Estimates for ideal, clean interfaces

We ran ML-r²SCAN+rVV10 on Ca(111) on LaScO3(001) (orthorhombic perovskite structure) (remark: this method failed a lab check: a work of adhesion's change between two substrates) and found that its interfacial cleavage energy is 1.2 J/m².
We ran ML-r²SCAN+rVV10 on Au(110) on Pt6Si5(001) and found that its work of separation (WoS) is 2.5 J/m².